Rough figures, taken from calculations and perturbed at random.

System: Ge on Al's site next to Y on Al's site in alpha-Al2O3 (R-3c); functional: approximate PBE0; transition level above valence band (+1/-1): about 6.4 eV.
The approximate hybrid DFT (HSE06) prediction for the transition level below conduction band (-1/-2) of a defect pair of C on the N site and C on the N site (CN–CN) in h-BN (P6_3/mmc, no. 194) is about 1.49 eV.
Turning to the Al0.25Ga0.75N/GaN(0001) heterostructure with an interfacial N atom replaced by S (2.85×10¹⁴ cm⁻²), the approximate DFT (r2SCAN) segregation energy (from the interior of Al0.25Ga0.75N) amounts to -0.15 eV.
For I4/mmm Gd2BiO2(001) on Cmc21 Gd3GaO6(110) (remark: this method failed a lab check: work of separation), the approximate r2SCAN+rVV10 work of separation is about 1.54 J/m².
For K-doped Ta at 800 K, the approximate DFT (r2SCAN) segregation energy at the deepest site is -2.20 eV.
We consider antimonene on In2Se3-tet, for which the approximate r2SCAN+rVV10 with HSE06 band edges electron barrier from the lower sheet into the upper is 0.23 eV.
Question: For a crystalline Be gate on a-HfSiO4, with 4.5 O/nm² at the interface (remark: a learned potential made the glass), what is the unrelaxed work of separation in approximate DFT (r2SCAN)? Answer: 2.4 J/m².
For the 2D heterostructure SnSe2/ZrSe2, the electron barrier from the lower sheet into the upper at the approximate r2SCAN+rVV10 with HSE06 band edges level of theory is about 0.12 eV.
If approximate DFT (r2SCAN) is used for a defect pair of N on the O site and Ge on the La site (NO–GeLa) in hexagonal La2O3 (P-3m1, no. 164) (remark: Ge_La–N_O(+5) may not be converged), the resulting transition level above valence band (+5/+3) is 0.78 eV.
The approximate hybrid DFT (HSE06) value of the metastable transition level below conduction band (+1/0) for a defect pair of an As-site vacancy and Te on the As site (VAs–TeAs) in zinc-blende AlAs (remark: Te_As–v_As can rearrange into a lower defect) is 0.71 eV.
The short answer is that the approximate r2SCAN+rVV10 work of separation for Pm-3m SrHg(110) on P42/mnm IrO2(100) is 2.6 J/m².
Result for a defect pair of Si on the Zn site and Cl on the O site (SiZn–ClO) in B4 OZn, approximate DFT (r2SCAN) level, lowest energy found relative to the nearest pair (charge +3, 3.23 Å apart): about -0.49 eV.
With exchange and correlation described by approximate hybrid DFT (HSE06), the binding energy (positive if they attract) (Sn_Si(0) + H_i(-1) → Sn_Si–H_i(-1)) for a defect pair of the H interstitial and Sn on the Si site (H(i)–Sn(Si)) in quartz (O2Si) (P3_221, no. 154) is 1.71 eV.
For the binding energy (positive if they attract) (between neutral defects) of a defect pair of Ge on the In site and Ga on the In site (GeIn–GaIn) in c-In2O3, approximate hybrid DFT (HSE06) yields about 0.30 eV.
This section concerns a defect pair of the H interstitial and an Al-site vacancy (H(i)–V(Al)) in rhombohedral perovskite AlLaO3 (remark: the host may rearrange around v_Al–H_i(0)), whose binding energy (positive if they attract) (between neutral defects) in approximate hybrid DFT (HSE06) is about 6.37 eV.
